Estimates, from a fitted model

VGa$_2$ -> ML-estimated Poisson's ratio: 0.23